# Output of a DFT surrogate for known or invented materials (not calculations)

With ML-RPBE, we obtain for the (001) surface of Y10InBi4Sb3 (P2/m) an adsorption energy of OOH by RPBE of 1.8 eV. With an ML model of the study of adsorption in HSE06 (starting from r2SCAN's structures), we obtain for the (001) surface of Ba2SrPtAu (C2/m) an adsorption energy of CO by HSE06 of -0.7 eV. With ML-RPBE, we obtain for the (0001) surface of Mn2ZnC (P63/mmc) an adsorption energy of C by RPBE of 2.2 eV. With an ML model of the study of adsorption in HSE06 (starting from r2SCAN's structures), we obtain for the (10-1) surface plane of Mn2SnGe (P21) an adsorption energy of H by HSE06 of -0.2 eV. Calculations on the (01-11) surface of TiTaN (P3m1) with ML-RPBE yield an adsorption energy of O by RPBE of -2.8 eV. With an ML model of the study of adsorption in HSE06+D4 (starting from r2SCAN+rVV10's structures), we obtain for the (0001) surface plane of Ti2P4O9 (P-3c1) an adsorption energy of H by HSE06+D4 of -0.1 eV. With an ML model of the study of adsorption in HSE06 (starting from r2SCAN's structures), we obtain for the (110) surface plane of Cr3Ge (P42/n) an adsorption energy of OH by HSE06 of -0.9 eV. Calculations on the (103) surface plane of TaPd2Al3 (P4/mmm) with an ML model of the study of adsorption in HSE06+D4 (starting from r2SCAN's structures) yield an adsorption energy of Cl by HSE06+D4 of -2.1 eV. With an ML model of the study of adsorption in HSE06 (starting from r2SCAN's structures), we obtain for the (001) surface plane of SrCrS2O2 (C2/m) an adsorption energy of OH by HSE06 of 1.4 eV. With ML-r2SCAN, we obtain for the (100) surface of LaYIr4 (F-43m) an adsorption energy of H by r2SCAN of -1.0 eV. Calculations on the (010) surface plane of Hf2AgAs (Cmcm) with an ML model of the study of adsorption in HSE06+D4 (starting from r2SCAN's structures) yield an adsorption energy of S by HSE06+D4 of -2.5 eV. Calculations on the (211) surface plane of AgAuIn (P4/mbm) with ML-RPBE yield an adsorption energy of H by RPBE of 0.3 eV. With ML-RPBE, we obtain for the (11-1) surface of In16Sb2As7P7 (C2) an adsorption energy of H by RPBE of 0.3 eV. Calculations on the (0001) surface of Zr2Rh3Ga (P63/mmc) with ML-r2SCAN yield an adsorption energy of F by r2SCAN of -2.0 eV. With an ML model of the study of adsorption in HSE06 (starting from r2SCAN's structures), we obtain for the (001) surface plane of Rh4ZnAl (Pmmn) an adsorption energy of O by HSE06 of 0.6 eV. With ML-RPBE, we obtain for the (130) surface plane of Sc3CGe (Cmcm) an adsorption energy of N by RPBE of -2.1 eV. With ML-RPBE, we obtain for the (102) surface plane of Zr5GaSn2 (I4/mcm) an adsorption energy of N by RPBE of -2.7 eV. Calculations on the (11-20) surface plane of YIn2N3 (P63mc) with an ML model of the study of adsorption in HSE06 (starting from r2SCAN's structures) yield an adsorption energy of O by HSE06 of 1.5 eV. Calculations on the (112) surface plane of Co2Mn3Fe3 (Pmmm) with an ML model of the study of adsorption in HSE06 (starting from r2SCAN's structures) yield an adsorption energy of F by HSE06 of -1.2 eV. With ML-RPBE, we obtain for the (101) surface plane of TiLiAs (Pnma) an adsorption energy of CO by RPBE of -1.9 eV. Calculations on the (010) surface of MnMo (Cmmm) with ML-r2SCAN yield an adsorption energy of H by r2SCAN of -0.8 eV. With an ML model of the study of adsorption in HSE06+D4 (starting from r2SCAN's structures), we obtain for the (110) surface of BaN2 (C2/c) an adsorption energy of H by HSE06+D4 of -0.2 eV. Calculations on the (001) surface of CeRu2Si2 (I4/mmm) with ML-RPBE yield an adsorption energy of C by RPBE of 2.9 eV. Calculations on the (001) surface plane of La3Au4Sb4 (Immm) with an ML model of the study of adsorption in HSE06+D4 (starting from r2SCAN's structures) yield an adsorption energy of OH by HSE06+D4 of -1.1 eV.